Properties predicted by machine learning for known or invented materials (not first-principles results)

Q: What does ML-r2SCAN meta-GGA give for SbAsS3 (P21/c)?
A: The hole mass is 1.3 m0.

Task: estimate the ML-r2SCAN meta-GGA result for Ca2As2O7 (calcium pyroarsenate) (Imma, #74).
Answer: hole mass 2.0 m0